# Approximate values from a learned model for materials that may not exist

Compound	Functional	Remark	Unrelaxed work of separation [J/m²]
crystalline IrMo/a-ZrO2 interface	ML-r2SCAN	a learned potential made the glass	2.99
SbSr on amorphous SiO2	ML-r2SCAN	a learned potential made the glass	1.34
crystalline Mo3TaC4 on amorphous HfSiO4	ML-r2SCAN	a learned potential made the glass	0.89
NiPt/a-HfO2 interface, with 4.5 interfacial O atoms per nm²	ML-r2SCAN	a learned potential made the glass	2.32
Al3Sr on amorphous HfO2	ML-r2SCAN	a learned potential made the glass	1.93
crystalline Ni3Al/a-ZrO2 interface	ML-r2SCAN	a learned potential made the glass	1.83
HfY on amorphous Al2O3 with 2 O/nm² between them	ML-r2SCAN	a learned potential made the glass	3.72
largely disordered Al3Ru/a-HfSiO4 interface, with 4.5 interfacial O atoms per nm²	ML-r2SCAN	a learned potential made the glass	2.31
Hf3Cd on amorphous SiO2	ML-r2SCAN	a learned potential made the glass	1.55
crystalline Cr3CaN4 on amorphous Al2O3	ML-r2SCAN	a learned potential made the glass	1.71
SrNi/a-Al2O3 interface, with 7 interfacial O atoms per nm²	ML-r2SCAN	a learned potential made the glass	2.23
largely disordered ScTa/a-HfSiO4 interface, with 7 interfacial O atoms per nm²	ML-r2SCAN	a learned potential made the glass	2.54